Surrogate-model predictions

We ran ML-estimated HSE06 on As on O's site next to Cl on O's site in monoclinic ZrO2 in P21/c and found that its binding energy (positive if they attract) (As_O(-1) + Cl_O(-1) → As_O–Cl_O(-2)) is 0.54 eV.